crystal	functional	remark	interfacial work of separation [J/m^2]
hexagonal BN(0001)/Cu2ZnSnS4(100) stack, lattice match 2	ML-r²SCAN+rVV10	this method failed a lab check	0.19
PtIn2(111)/Ta2O5(100) stack	ML-r²SCAN+rVV10	this method failed a lab check	0.57